Estimated by a model fitted to DFT

estimated HSE06 run on 4H-SiC, nearest-neighbour pair of one O atom in an interstitial position and substitutional Sr on the C site (remark: shallow levels aren't counted) finished: +1/0 charge-state transition energy above the VBM = 1.21 eV
ML-estimated HSE06 run on alpha-quartz SiO2 in P3221, Zn_Si substitutional defect immediately neighbouring the Fe_Si substitutional defect finished: binding energy (positive if they attract) (Fermi level at the conduction band's bottom) = -1.81 eV
ML-predicted HSE06 run on BN in F-43m, nearest-neighbor pair of interstitial hydrogen and arsenic replacing a nitrogen atom finished: neutral binding energy = 0.15 eV
ML-HSE06 run on monoclinic HfO2, 1NN complex of one F atom in place of a host O atom with substitutional Fe on the Hf site finished: binding energy (positive if they attract) (F_O(+1) + Fe_Hf(+1) → F_O–Fe_Hf(+2)) = -0.17 eV
ML-HSE06 run on w-AlN, Sc occupying one Al site with In on the Al sublattice as its nearest neighbour finished: complex binding energy for total charge 0 = -0.04 eV
ML-HSE06 run on beta-Si3N4, complex of a Be atom occupying a Si site and substitutional Sn on the Si sublattice (remark: shallow levels aren't counted) finished: ε(-2/-4) referenced to the valence band edge = 5.03 eV
ML-HSE06 run on diamond cubic Si in Fd-3m, interstitial Cl next to interstitial vanadium (V, which isn't a vacancy) (remark: shallow levels aren't counted) finished: trap level E_t − E_v (+2/+1) = 0.43 eV
estimated HSE06 run on α-Al2O3 in R-3c, complex of the Si-on-Al substitution and the Fe-on-Al substitution at nearest-neighbour separation (remark: shallow levels aren't counted) finished: energy of the +2/+1 transition above the valence band top = 0.69 eV
surrogate HSE06 run on SrTiO3, P on interstitial sites [+3], tetragonal finished: hopping barrier for long-range diffusion = 1.25 eV
ML-HSE06 run on orthorhombic Si2N2O, Sc on the Si sublattice next to a vacancy on the Si sublattice finished: fixed-charge binding energy (q = +1) = 2 eV
ML-r2SCAN run on ZrO2 in P21/c, interstitial Co atoms in the +1 charge state, monoclinic finished: long-range migration barrier = 2.88 eV
ML-predicted r2SCAN run on WSe2, Lu_int in charge state +1, bulk 2H finished: kinetic barrier to long-range diffusion = 1.73 eV